compound	symmetry	functional	density of states at the Fermi level [per eV per atom]
Nb3VC2P2	P3m1	ML-r2SCAN meta-GGA	0.37
monoclinic copper gold tantalum telluride CuAuTa2Te5	P2/m, no. 10	ML-r2SCAN+rVV10	0.39
rhombohedral Y3Ti6V2NiRu4	R3m, no. 160	ML-r2SCAN meta-GGA	0.7
Dy2Ti16AlGaSi2	P3	ML-r2SCAN meta-GGA	0.8
rhombohedral Cd4Ga7Bi3Sb4S4	R3m, no. 160	ML-r2SCAN+D4	0.026
orthorhombic Ag-Ga-In compound Ag3Ga2In	Pmmn, no. 59	ML-r2SCAN meta-GGA	0.28
Hf2ZrTa3Zn3B	P-6m2	ML-r2SCAN meta-GGA	0.7
tetragonal LiTiB4C4	I4mm, no. 107	ML-r2SCAN meta-GGA	0.15